Machine-learning estimates, not calculations

estimated r2SCAN run on polar orthorhombic HfO2, interstitial Fe atom, q = +3 finished: diffusion barrier = 2.94 eV